CaPd2Fe3 (P6/mmm) was studied in ML-r2SCAN, where its ΔHf equals -0.13 eV atom⁻¹.